ML estimates for real and hypothetical materials (not first-principles results).

1. BaCaY4O8 (Pmc21): ML-r2SCAN meta-GGA average LTC at 300 K excluding isotope scattering, from r2SCAN Boltzmann transport calculations 3.5 W m-1 K-1
2. TaLa2O4P (R3, rhombohedral), for T = 300 K: ML-r2SCAN meta-GGA monoisotopic lattice thermal conductivity 3.4 W m-1 K-1
3. InSmSr2Te5 (Cmc2_1, orthorhombic): ML-r2SCAN+rVV10 average LTC at 300 K excluding isotope scattering, from r2SCAN Boltzmann transport calculations 0.93 W m-1 K-1
4. MgRb6Br8 (Fm-3m, cubic): ML-r2SCAN meta-GGA average LTC at 300 K excluding isotope scattering, from r2SCAN Boltzmann transport calculations 0.57 W m-1 K-1
5. Mn7Ra2O13F3 (P4/nmm, tetragonal), for T = 300 K: ML-r2SCAN+U monoisotopic lattice thermal conductivity 4.4 W m-1 K-1
6. CrYO3 (Cc, monoclinic), for T = 300 K: ML-r2SCAN+U monoisotopic lattice thermal conductivity 6.2 W m-1 K-1
7. BaV2O6 (C2/m): ML-r2SCAN meta-GGA average LTC at 300 K excluding isotope scattering, from r2SCAN Boltzmann transport calculations 2.12 W m-1 K-1
8. Mn3Mg2O7 (P4/nbm, tetragonal), for T = 300 K: ML-r2SCAN+U monoisotopic lattice thermal conductivity 13.0 W m-1 K-1